1. nickel telluride (Ni3Te) (space group No. 139), (001)-oriented surface: ML-RPBE adsorption energy of O by RPBE 2.0 eV
2. scandium cobalt iridium boride (Sc2CoIr5B2) (space group No. 127), neutral v_Co center, Co-rich growth conditions: ML-r²SCAN defect formation energy 1.1 eV